Values estimated by a neural network for possibly hypothetical materials (not first-principles results)

- monoclinic Ti15In5Cu4Pt12Rh2 [Pm, #6]: ML-DFT (r2SCAN) estimated bandgap 0.00 eV
- orthorhombic GaCuSnF9 [Pnn2, #34]: ML-r²SCAN+rVV10 estimated bandgap 1.32 eV
- monoclinic NaTa3O8 [P2/m, #10]: ML-DFT (r2SCAN) estimated bandgap 3.50 eV
- trigonal Li3MnNb3O7 [P3m1, #156]: ML-r²SCAN+U estimated bandgap 1.33 eV